Values estimated by a neural network for known or invented materials (not simulated directly):

With ML-r2SCAN meta-GGA, we obtain for tetragonal In$_2$PdIrLa (space group P4/nmm, #129) a lowest of the three principal unscreened plasma energies of 3.0 eV.

With ML-r2SCAN meta-GGA, we obtain for orthorhombic PtRh$_2$Y$_6$ (space group Immm, #71) a lowest of the three principal unscreened plasma energies of 1.5 eV.

With ML-r2SCAN meta-GGA, we obtain for monoclinic NbTi$_4$N$_5$ (space group C2/m, #12) a lowest of the three principal unscreened plasma energies of 6.2 eV.

With ML-r2SCAN meta-GGA, we obtain for tetragonal Sc$_2$Ge$_2$Al (space group P4/mbm, #127) a lowest of the three principal unscreened plasma energies of 3.1 eV.

Calculations on monoclinic Bi$_2$SnAg (space group C2/m, #12) with ML-r2SCAN meta-GGA yield a lowest of the three principal unscreened plasma energies of 5.9 eV.

Calculations on monoclinic Ga$_4$ScSb (space group C2/m, #12) with ML-r2SCAN meta-GGA yield a lowest of the three principal unscreened plasma energies of 4.3 eV.

Calculations on Sm3GaSi3Ni3Ge2 (space group P1) with ML-r2SCAN meta-GGA yield a lowest of the three principal unscreened plasma energies of 3.3 eV.

With ML-r²SCAN+rVV10, we obtain for Sr2Te2AsN2 (space group P-3m1) a lowest of the three principal unscreened plasma energies of 0.7 eV.

With ML-r2SCAN meta-GGA, we obtain for trigonal OsRuReB$_6$ (space group P$\bar{3}$m1, #164) a lowest of the three principal unscreened plasma energies of 4.3 eV.

Calculations on tetragonal NaLa$_4$Sb$_6$Pd$_4$Pt$_4$Au (space group I4/mmm, #139) with ML-r2SCAN meta-GGA yield a lowest of the three principal unscreened plasma energies of 1.5 eV.

Calculations on monoclinic GaY$_6$Ge$_2$Se$_3$ (space group C2/m, #12) with ML-r2SCAN meta-GGA yield a lowest of the three principal unscreened plasma energies of 2.0 eV.

Calculations on tetragonal ordered Hf$_3$In$_{0.5}$Ga$_{0.5}$ (space group P4/mmm, #123) with ML-r2SCAN meta-GGA yield a lowest of the three principal unscreened plasma energies of 3.3 eV.

With ML-r2SCAN meta-GGA, we obtain for orthorhombic ordered ScGa$_{1.5}$Al$_{0.5}$ (space group Cmmm, #65) a lowest of the three principal unscreened plasma energies of 4.3 eV.

With ML-r2SCAN meta-GGA, we obtain for TiIn8W3 (space group P3m1) a lowest of the three principal unscreened plasma energies of 2.4 eV.

With ML-r2SCAN meta-GGA, we obtain for LaZn3 (space group Pmmn) a lowest of the three principal unscreened plasma energies of 2.9 eV.

With ML-r2SCAN meta-GGA, we obtain for Sr3IrAu (space group C2/m) a lowest of the three principal unscreened plasma energies of 1.8 eV.